a-Si–Sn–O (20.7 at.% Si, 12.7 at.% Sn and 66.7 at.% O) by ML-r2SCAN with HSE06's shift (remark: a learned potential made the glass; this method failed a lab check) => index of refraction (n) for 633 nm light 1.663
a-Ti–Si–Ge–La–O (27.8 at.% Ti, 3.4 at.% Si, 1.3 at.% Ge, 1 at.% La and 66.5 at.% O) by ML-r2SCAN with HSE06's shift (remark: a learned potential made the glass; this method failed a lab check) => index of refraction (n) for 633 nm light 2.273
amorphous Si55Y38Ca7 oxynitride with 12% N by ML-r2SCAN with HSE06's shift (remark: a learned potential made the glass; this method failed a lab check) => index of refraction (n) for 633 nm light 1.781
a-Hf–Al–Ga–O (23.3 at.% Hf, 7.8 at.% Al, 4.2 at.% Ga and 64.7 at.% O) by ML-r2SCAN with HSE06's shift (remark: a learned potential made the glass; this method failed a lab check) => index of refraction (n) for 633 nm light 1.995
amorphous La62Ba38 oxide by ML-r2SCAN with HSE06's shift (remark: a learned potential made the glass; this method failed a lab check) => index of refraction (n) for 633 nm light 2.014
a-Nb–Al–W–O (19.8 at.% Nb, 7.9 at.% Al, 2.7 at.% W and 69.6 at.% O) by ML-r2SCAN with HSE06's shift (remark: a learned potential made the glass; this method failed a lab check) => index of refraction (n) for 633 nm light 1.993
a-Si–La–Zr–O (24.4 at.% Si, 9.1 at.% La, 1.4 at.% Zr and 65.2 at.% O) by ML-r2SCAN with HSE06's shift (remark: a learned potential made the glass; this method failed a lab check) => index of refraction (n) for 633 nm light 1.673
a-Zn–W–O–N (39.8 at.% Zn, 9.3 at.% W, 16.8 at.% O and 34.1 at.% N) by ML-r2SCAN with HSE06's shift (remark: a learned potential made the glass; this method failed a lab check) => index of refraction (n) for 633 nm light 2.311
a-Hf–P–Ti–O (24.1 at.% Hf, 4.6 at.% P, 3.9 at.% Ti and 67.4 at.% O) by ML-r2SCAN with HSE06's shift (remark: a learned potential made the glass; this method failed a lab check) => index of refraction (n) for 633 nm light 2.026
a-Nb–Ti–La–O (12.7 at.% Nb, 11.7 at.% Ti, 8.1 at.% La and 67.4 at.% O) by ML-r2SCAN with HSE06's shift (remark: a learned potential made the glass; this method failed a lab check) => index of refraction (n) for 633 nm light 2.215
a-SiB0.9C3.1 (2.455 g/cm3) by ML-r2SCAN with HSE06's shift (remark: a learned potential made the glass; this method failed a lab check) => index of refraction (n) for 633 nm light 2.95
amorphous Mg57Ni43 oxynitride with 21% N by ML-r2SCAN with HSE06's shift (remark: a learned potential made the glass; this method failed a lab check) => index of refraction (n) for 633 nm light 1.983
a-Nb–W–Si–O (12.8 at.% Nb, 12 at.% W, 2.4 at.% Si and 72.8 at.% O) by ML-r2SCAN with HSE06's shift (remark: a learned potential made the glass; this method failed a lab check) => index of refraction (n) for 633 nm light 1.928
amorphous Si60Al17B15La8 oxynitride with 38% N by ML-r2SCAN with HSE06's shift (remark: a learned potential made the glass; this method failed a lab check) => index of refraction (n) for 633 nm light 1.757
a-Si–P–Al–O (18.3 at.% Si, 9.2 at.% P, 5.2 at.% Al and 67.3 at.% O) by ML-r2SCAN with HSE06's shift (remark: a learned potential made the glass; this method failed a lab check) => index of refraction (n) for 633 nm light 1.484
a-Hf–Zr–Mg–Si–O (17.56 at.% Hf, 10.04 at.% Zr, 7.53 at.% Mg, 0.72 at.% Si and 64.16 at.% O) by ML-r2SCAN with HSE06's shift (remark: a learned potential made the glass; this method failed a lab check) => index of refraction (n) for 633 nm light 2.051
a-Si–Ge–O (29.3 at.% Si, 4 at.% Ge and 66.7 at.% O) by ML-r2SCAN with HSE06's shift (remark: a learned potential made the glass; this method failed a lab check) => index of refraction (n) for 633 nm light 1.479
a-Zn–Ge–O (37 at.% Zn, 8.7 at.% Ge and 54.3 at.% O) by ML-r2SCAN with HSE06's shift (remark: a learned potential made the glass; this method failed a lab check) => index of refraction (n) for 633 nm light 1.963
a-NiCH (atomic ratio Ni:C:H = 43:40:17, 1.954 g/cm3) by ML-r2SCAN with HSE06's shift (remark: a learned potential made the glass; this method failed a lab check) => index of refraction (n) for 633 nm light 2.466
a-Nb–Hf–Ti–O (18.2 at.% Nb, 8.5 at.% Hf, 3.6 at.% Ti and 69.7 at.% O) by ML-r2SCAN with HSE06's shift (remark: a learned potential made the glass; this method failed a lab check) => index of refraction (n) for 633 nm light 2.160
a-Ge–Si–Al–O (15.4 at.% Ge, 10.1 at.% Si, 9.4 at.% Al and 65.1 at.% O) by ML-r2SCAN with HSE06's shift (remark: a learned potential made the glass; this method failed a lab check) => index of refraction (n) for 633 nm light 1.589
a-SiNO (atomic ratio Si:N:O = 87:2:11, 2.651 g/cm3) by ML-r2SCAN with HSE06's shift (remark: a learned potential made the glass; this method failed a lab check) => index of refraction (n) for 633 nm light 3.98
a-Hf–Si–Nb–O (14.8 at.% Hf, 10 at.% Si, 7.4 at.% Nb and 67.9 at.% O) by ML-r2SCAN with HSE06's shift (remark: a learned potential made the glass; this method failed a lab check) => index of refraction (n) for 633 nm light 1.915
amorphous Se78La22 oxide by ML-r2SCAN with HSE06's shift (remark: a learned potential made the glass; this method failed a lab check) => index of refraction (n) for 633 nm light 1.869
a-Ti–Ga–Si–O (22.3 at.% Ti, 6.2 at.% Ga, 5.8 at.% Si and 65.6 at.% O) by ML-r2SCAN with HSE06's shift (remark: a learned potential made the glass; this method failed a lab check) => index of refraction (n) for 633 nm light 2.124
a-Hf–Ti–Ta–O (29.1 at.% Hf, 2.3 at.% Ti, 1.7 at.% Ta and 66.9 at.% O) by ML-r2SCAN with HSE06's shift (remark: a learned potential made the glass; this method failed a lab check) => index of refraction (n) for 633 nm light 2.117
amorphous Zr61La36Ge3 oxide by ML-r2SCAN with HSE06's shift (remark: a learned potential made the glass; this method failed a lab check) => index of refraction (n) for 633 nm light 2.118
a-Hf–Sc–O–N (32.7 at.% Hf, 1.7 at.% Sc, 61 at.% O and 4.6 at.% N) by ML-r2SCAN with HSE06's shift (remark: a learned potential made the glass; this method failed a lab check) => index of refraction (n) for 633 nm light 2.153
amorphous Nb60W19La17N4 oxide by ML-r2SCAN with HSE06's shift (remark: a learned potential made the glass; this method failed a lab check) => index of refraction (n) for 633 nm light 2.033
amorphous Si70B23Al7 oxide by ML-r2SCAN with HSE06's shift (remark: a learned potential made the glass; this method failed a lab check) => index of refraction (n) for 633 nm light 1.464
a-Si–P–O–N (38.5 at.% Si, 1.6 at.% P, 18 at.% O and 42 at.% N) by ML-r2SCAN with HSE06's shift (remark: a learned potential made the glass; this method failed a lab check) => index of refraction (n) for 633 nm light 1.889
a-Ge–Ga–Si–O (19.9 at.% Ge, 9.1 at.% Ga, 5.9 at.% Si and 65.2 at.% O) by ML-r2SCAN with HSE06's shift (remark: a learned potential made the glass; this method failed a lab check) => index of refraction (n) for 633 nm light 1.663